Values estimated by a neural network for known or invented materials (not first-principles results)

When monoclinic C16H16ClCrN2O3 in P21 is calculated with ML-r²SCAN+rVV10 shifted to the HSE06 gap, the estimated offset of the absorption onset above the band gap is 0.029 eV.
When trigonal SrNa2Se2 in P-3m1 is calculated with ML-r²SCAN + SOC, the SOC-induced valence-band spin splitting is 0.00 meV.
When rhombohedral ScNa2RbCl6 in R3 is calculated with ML-r²SCAN shifted to the HSE06 gap + SOC, the n_⊥c (λ = 589 nm) is 1.66.
When monoclinic In2La2Ge3 in C2/m is calculated with ML-r2SCAN, the stiffness coefficient c33 is 104 GPa.